# Output of a DFT surrogate for materials that may not exist (not simulated directly)

Calculations on BaAlGaSiO6 [C2/c] with ML-r2SCAN yield an optical anisotropy Δn of 0.039.